Estimates from a network trained on simulations for possibly hypothetical materials

ML-r²SCAN and r²SCAN+rVV10 predicts that orthorhombic POF (Pnma, No. 62) has a low-frequency dielectric constant of 4.40.

ML-r²SCAN with HSE06's shift predicts that amorphous Sb0.14Te0.14Se0.72 (remark: a learned potential made the glass; this method failed a lab check) has an estimated optical gap E_opt from Tauc extrapolation of 1.01 eV.

ML-DFT-r2SCAN predicts that monoclinic ZnGa3SiN5 (P21, No. 4) has a shear elastic modulus of 117 GPa.

ML-DFT-r2SCAN gives monoclinic Na4Al3Ge3O12Br (P21/m, No. 11) (at 300 K) an isotope-pure lattice thermal conductivity (LTC) of 3.23 W/(m K).

ML-r²SCAN with hybrid band edges gives amorphous Al0.9Zr0.1O1.33N0.15 on SiGe (remark: a learned potential made the glass; this method failed a lab check) a ΔE_c (Al0.9Zr0.1O1.33N0.15 relative to SiGe) of 1.99 eV.

ML-DFT-r2SCAN gives rhombohedral Y3Ni8Ir(01-12) (R-3m, No. 166) a surface formation energy of 1.90 J m-2.

ML-r²SCAN+rVV10 gives a film of Mo5Si3 (110) on rhombohedral Al2O3 (01-12) (remark: this method failed a lab check) an interfacial work of separation of 1.63 J m-2.

ML-DFT-r2SCAN predicts that triclinic Y2Ge2O7 (yttrium digermanate) (P-1, No. 2) (at 300 K) has an isotope-pure lattice thermal conductivity (LTC) of 1.89 W/(m K).

ML-r²SCAN+D3 gives amorphous Sb0.16Te0.84 (remark: a learned potential made the glass) an E_form of 0.07 eV per atom.

ML-r²SCAN+rVV10 gives rhombohedral ScGa3S6(11-20) (R3, No. 146) a surface formation energy of 0.53 J m-2.

ML-r²SCAN+rVV10 predicts that a film of Cs (110) on YGe3 (010) (remark: this method failed a lab check) has an interfacial work of separation of 1.17 J m-2.

ML-DFT-r2SCAN gives the (001) surface of BaCo8RuGe4 (I4/mcm) a work function Φ of 2.45 eV.

ML-DFT-r2SCAN gives monoclinic La2YScO6(2 1 -1) (P21/c, No. 14) a VBM depth below vacuum of 5.64 eV.

ML-DFT-r2SCAN predicts that Rb3La2AuS5 (P21/c) has an effective mass of a hole (m*_h) of 2.27 m₀.

ML-r²SCAN, quasi-harmonic to first order gives orthorhombic MnPd2 (Pnma, No. 62) an average linear CTE at 300 K (r2SCAN) of 12.9 10⁻⁶/K.

ML-r²SCAN+rVV10 predicts that amorphous Si0.63Sn0.37O2 (remark: a learned potential made the glass) has a mass density (ρ) of 3.62 g/cc.

ML-r²SCAN+rVV10 predicts that triclinic NaPb2InCl6 (P-1, No. 2) has an estimated bandgap energy of 2.70 eV.

ML-r²SCAN+rVV10 predicts that monolayer SnS/ZrSiS has an energy per unit area to separate the interface into unrelaxed slabs of 0.35 J m-2.

ML-HSE06+SOC predicts that the Ga0.375In0.625As/In0.625Al0.375As0.4375P0.5625 heterojunction on GaAs0.3125Sb0.6875(001) (remark: this method failed a lab check) has a ΔE_v (In0.625Ga0.375As relative to In0.625Al0.375As0.4375P0.5625) of 0.31 eV.

ML-r²SCAN+rVV10 gives amorphous H-C-Si (27 at.% C and 18 at.% Si, balance H, mass density 2.225 g cm⁻³) (remark: a learned potential made the glass) an E_form of -0.01 eV per atom.

ML-HSE06+SOC gives Hg0.25Cd0.5Mg0.25S0.5Se0.375Te0.125/MgS0.25Te0.75 on ZnTe(110) (remark: this method failed a lab check) a ΔE_v (Hg0.25Cd0.5Mg0.25S0.5Se0.375Te0.125 relative to MgS0.25Te0.75) of -0.18 eV.

ML-r²SCAN+U+rVV10 predicts that PF4 (Pmna) has a shear elastic modulus of 6.3 GPa.

ML-r²SCAN+rVV10 with HSE06 band edges gives Ag (001) on MgAl2O4 (001) an E_c − E_F at the interface of 3.04 eV.

ML-r²SCAN+rVV10 predicts that cubic VRu7 (Im-3m, No. 229) has a shear elastic modulus of 178 GPa.